Estimates, from a fitted model

Typical value at room temperature, ML-estimated E_g of Cs₂SiAg₂S₄: 3.46 electron-volts
Typical value at room temperature, ML-estimated E_g of K₀.₉₈Na₀.₀₂CaAlF₆: 10.66 electron-volts
Typical value at room temperature, ML-estimated E_g of Eu₂SiSe₄: 2.52 electron-volts
Typical value at room temperature, ML-estimated E_g of Si₀.₄P₀.₆: 1.52 electron-volts
Typical value at room temperature, ML-estimated E_g of Cs₄Rb₃Sr₉S₁₇: 2.22 electron-volts
Typical value at room temperature, ML-estimated E_g of Nb3Zn3P5O20: 3.20 electron-volts
Typical value at room temperature, ML-estimated E_g of Cu₁.₇Ni₀.₃O: 2.48 electron-volts
Typical value at room temperature, ML-estimated E_g of CaEu3Bi6O13: 2.04 electron-volts
Typical value at room temperature, ML-estimated E_g of GaAs₀.₂₄P₀.₇₆: 2.10 electron-volts
Typical value at room temperature, ML-estimated E_g of In2SiPbSe6: 2.34 electron-volts
Typical value at room temperature, ML-estimated E_g of Ba₁.₈₁₂H₂.₆₁₈Cl₀.₀₈Br₀.₉₂: 3.04 electron-volts
Typical value at room temperature, ML-estimated E_g of Na₀.₆₁K₀.₃₉AsSe₂: 1.89 electron-volts